Surrogate-model predictions

| crystal | method | remark | work of separation (WoS) [J/m²] |
|---|---|---|---|
| I4/mcm W2B(101)/Fm-3m BaS(100) interface | ML-predicted r2SCAN+rVV10 | this method failed a lab check: work of separation | 1.5 |